Estimates, from a fitted model

Columns: ML-estimated highest phonon frequency [cm⁻¹]; ML-estimated total thermal conductivity [W/mK]; ML-estimated bulk modulus B [GPa]; ML-estimated enthalpy of formation ΔH_f [eV/atom]; ML-estimated Debye temperature [kelvin]
La2(TeO4)3 (No. 15) = 820, 2.88, 100, -2.0, 360
Cs4ZnP2 = 390, 0.70, 15.7, -0.52, 130
Sb4O5I2 = 620, 1.43, 26.9, -1.2, 190
Mn0.74Fe0.26CO3 = 1500, 3.40, 110, -1.7, 500
Ce2(Ru2O)3 = 440, 6.3, 184, -1.3, 310
TiCl2.9Br0.1 = 380, 1.28, 13.6, -1.9, 210
Li2Mn3CuO8 = 660, 3.37, 117, -1.9, 520
Zr0.8Ti0.2C = 600, 30.2, 221, -1.0, 730